Compound	Symmetry	Functional	Remark	Result
amorphous Mg74Ti26 oxide	-	ML-r2SCAN+rVV10	a learned potential made the glass	Young's modulus 123 GPa
Ge₃Sb₆Te₃As₄Se₂₁	C2/c, #15	ML-r2SCAN+rVV10	-	G-modulus 13.8 GPa